Surrogate-model predictions

zinc oxide (ZnO), niobium–lutetium complex (Nb_Zn–Lu_Zn) | estimated DFT-HSE06 | pairing energy (energy released on pairing) for Lu_Zn^+ + Nb_Zn^3+ → (Lu_Zn–Nb_Zn)^4+ -1.26 eV
gallium nitride (GaN), W_i migration, q=0 | surrogate DFT-r2SCAN | migration barrier 1.54 eV
4H-CSi (P6_3mc, #186), carbon–arsenic complex (C_i–As_C) | surrogate DFT-HSE06 (remark: shallow levels aren't counted) | donor ionization energy (+/0) 1.1 eV
gallium arsenide (GaAs), rhenium–germanium complex (Re_Ga–Ge_Ga) | ML-predicted DFT-HSE06 | pairing energy (energy released on pairing) for Ge_Ga^+ + Re_Ga^0 → (Ge_Ga–Re_Ga)^+ 0.06 eV
monoclinic ordered Hf0.5Zr0.5O2 (Pc, #7), silicon–antimony complex (Si_Zr–Sb_Hf), ordered mixed crystal | estimated DFT-HSE06 (remark: shallow levels aren't counted) | E_c − ε(+/-) 1.7 eV
monoclinic HfO2, tellurium–indium complex (Te_O–In_Hf) | ML-estimated DFT-HSE06 | pairing energy (energy released on pairing) for In_Hf^- + Te_O^2+ → (In_Hf–Te_O)^+ 1.19 eV
indium phosphide (InP), magnesium–barium complex (Mg_In–Ba_In) | ML-predicted DFT-HSE06 | pairing energy (energy released on pairing) for Ba_In^0 + Mg_In^- → (Ba_In–Mg_In)^- 0.25 eV
beta-Ga2O3, nickel–nitrogen complex (Ni_i–N_O) | ML-predicted DFT-HSE06 | pairing energy (energy released on pairing) for neutral defects 1.68 eV
rhombohedral perovskite AlLaO3, titanium–phosphorus complex (Ti_Al–P_Al) | ML-DFT-HSE06 | pairing energy (energy released on pairing) for P_Al^2+ + Ti_Al^+ → (P_Al–Ti_Al)^3+ -0.14 eV
2H-Se2W (P6_3/mmc, #194), rhenium–fluorine complex (Re_W–F_Se) | ML-DFT-HSE06 | pairing energy (energy released on pairing) for F_Se^0 + Re_W^0 → (F_Se–Re_W)^0 0.61 eV
zincblende Si0.5Ge0.5 (F-43m, #216), selenium–lithium complex (Se_Si–Li_Si), ordered mixed crystal | ML-DFT-HSE06 (remark: shallow levels aren't counted) | acceptor ionization energy (0/-) 0.37 eV
hexagonal La2O3 (P-3m1, #164), Pd_i migration, q=+1 | ML-estimated DFT-r2SCAN | migration barrier 0.85 eV
beta-N4Si3, gallium–carbon complex (Ga_N–C_N) | ML-estimated DFT-HSE06 | pairing energy (energy released on pairing) for C_N^+ + Ga_N^+ → (C_N–Ga_N)^2+ 1.47 eV
monoclinic indium gallium zinc oxide (InGaZnO4) (P2/m, #10), scandium–antimony complex (Sc_Ga–Sb_In), ordered mixed crystal | ML-predicted DFT-HSE06 | pairing energy (energy released on pairing) for Sb_In^2+ + Sc_Ga^0 → (Sb_In–Sc_Ga)^2+ 0.05 eV
h-BN (P6_3/mmc, #194), oxygen–arsenic complex (O_N–As_N) | estimated DFT-HSE06 | pairing energy (energy released on pairing) for neutral defects 0.98 eV
fluorite CaF2, scandium–carbon complex (Sc_Ca–C_Ca) | ML-DFT-HSE06 | pairing energy (energy released on pairing) for C_Ca^4- + Sc_Ca^- → (C_Ca–Sc_Ca)^5- 1.38 eV
theta-Al2O3 (C2/m, #12), selenium–arsenic complex (Se_O–As_O) | surrogate DFT-HSE06 | pairing energy (energy released on pairing) for neutral defects 0.59 eV
Si, platinum–oxygen complex (Pt_Si–O_Si) | surrogate DFT-HSE06 | pairing energy (energy released on pairing) for O_Si^- + Pt_Si^- → (O_Si–Pt_Si)^2- 1.88 eV
α-quartz SiO2 (P3221), C on O's site next to interstitial O | ML-predicted DFT-HSE06 (remark: shallow levels aren't counted) | acceptor ionization energy (0/-) 5.16 eV
zincblende SZn, hafnium–silver complex (Hf_Zn–Ag_Zn) | surrogate DFT-HSE06 (remark: shallow levels aren't counted) | acceptor ionization energy (0/-) 2.95 eV